Machine-learning estimates, not calculations

Within estimated r2SCAN+rVV10, the RuAl(110)/YF3(010) interface (remark: this method failed a lab check: a work of adhesion's change between two substrates) is found to have a work of separation of 0.42 J/m².
the Pb(111)/RuSi(110) interface was studied in estimated r2SCAN+rVV10 (remark: this method has passed no lab check, and failed one on pairs that react), where its work of separation equals 1.52 J/m².
ErMg(110) [Pm-3m]/Bi(0001) [R-3m] was studied in estimated r2SCAN+rVV10, where its work of separation equals 1.52 J/m².
Within estimated r2SCAN+rVV10, SmSI(0001) [R-3m]/SnSe(100) [Pnma] is found to have a work of separation of 0.23 J/m².
NbAu2(10-10) [P6/mmm]/LaMg3(111) [Fm-3m] was studied in estimated r2SCAN+rVV10, where its work of separation equals 3.37 J/m².
Within estimated r2SCAN+rVV10, ThTe(111) [Pm-3m]/Tc(0001) [P63/mmc] is found to have a work of separation of 3.1 J/m².
Co2AlSi2(0001) [P-3m1]/CaWO4(112) [I41/a] was studied in estimated r2SCAN+rVV10 (remark: this method failed a lab check: work of separation), where its work of separation equals 1.02 J/m².
Within estimated r2SCAN+rVV10, CuMnAs(100) [P4/nmm]/NbSe2(0001) [P63/mmc] is found to have a work of separation of 1.1 J/m².
R-3m Ba3Nb2O8(01-12) on Pnma YScO3(001) was studied in estimated r2SCAN+rVV10, where its work of separation equals 1.49 J/m².
Within estimated r2SCAN+rVV10, Immm V3B4(001) on I4/mmm Pt2Si(101) is found to have a work of separation of 3.94 J/m².
ZrO2(001) [P42/nmc]/ScAlN2(010) [Pmc21] [wurtzite (10-10)] was studied in estimated r2SCAN+rVV10, where its work of separation equals 2.09 J/m².
LiZnN(100) [F-43m]/CdS(11-20) [P63mc] was studied in estimated r2SCAN+rVV10, where its work of separation equals 0.67 J/m².
Within estimated r2SCAN+rVV10, CuI(10-10) [P63mc]/K2SnCl6(111) [Fm-3m] is found to have a work of separation of 0.2 J/m².
YIr2(100) [Fd-3m]/Mg(0001) [P63/mmc] was studied in estimated r2SCAN+rVV10, where its work of separation equals 2.81 J/m².
I-43d Y2C3(100) on P21/m ZrTe3(001) was studied in estimated r2SCAN+rVV10, where its work of separation equals 1.43 J/m².
Within estimated r2SCAN+rVV10, P-3m1 MgCl2(0001) on Fm-3m Rb2SnCl6(111) is found to have a work of separation of 0.22 J/m².